| Formula | Space group | System | Method | Median MFP of heat-carrying phonons [nm] |
|---|---|---|---|---|
| LiY3GeS7 | P63, hexagonal | temperature: 300 K | ML-r2SCAN | 32.6 |
| CuNiO2 | Cmme, orthorhombic | temperature: 300 K | ML-r2SCAN | 87 |
| CuGa3Cs2Se2 | P-4m2 | at 300 K | ML-r2SCAN | 11.8 |
| Be36Si(CN2)35N2 | I-42m, tetragonal | temperature: 300 K | ML-r2SCAN | 72 |
| Zn2Cu(ScO3)2 | P-1, triclinic | temperature: 300 K | ML-r2SCAN | 64 |
| Na3Ni2Se2F11 | C2/m | at 300 K | ML-r2SCAN | 8.4 |
| Mg3Al7Zn14Ag7Se15S16 | Cm | at 300 K | ML-r2SCAN+rVV10 | 66 |
| BaMgAsF | P4/nmm, tetragonal | temperature: 300 K | ML-r2SCAN | 24.1 |
| Li2Nb2GeO8 | P63mc | at 300 K | ML-r2SCAN | 32.2 |
| Sr4Zn3CdH16 | Cmc21 | at 300 K | ML-r2SCAN | 16.8 |
| SbAsF3 | C2/m | at 300 K | ML-r2SCAN+rVV10 | 6.8 |
| MnCaSe | P213, cubic | temperature: 300 K | ML-r2SCAN | 19.2 |
| Zn3In2S6 | R3, rhombohedral | temperature: 300 K | ML-r2SCAN+rVV10 | 145 |
| Ca7Sr2N6 | C2/m | at 300 K | ML-r2SCAN | 5.5 |
| Zn5Fe10Ag3Bi2F40 | P1, triclinic | temperature: 300 K | ML-r2SCAN+U | 10.5 |
| In2SbSe2 | C2/m, monoclinic | temperature: 300 K | ML-r2SCAN | 25.8 |
| TlCuZn14S16 | I-42m | at 300 K | ML-r2SCAN | 141 |
| CsRbPdBr4 | P4/mmm, tetragonal | temperature: 300 K | ML-r2SCAN | 7.5 |
| CaSeO4 | Cmcm | at 300 K | ML-r2SCAN+U | 17.5 |
| sodium lanthanum oxide | C2/c, monoclinic | temperature: 300 K | ML-r2SCAN | 20.0 |
| VB2O4 | C2/c, monoclinic | temperature: 300 K | ML-r2SCAN+U | 97 |
| BaCa2WN4 | P2/c | at 300 K | ML-r2SCAN | 29.4 |
| Ce3Au3Sb4 | Pm, monoclinic | temperature: 300 K | ML-r2SCAN+rVV10 | 40 |
| Pu3AlVSe7 | P63, hexagonal | temperature: 300 K | ML-r2SCAN | 38 |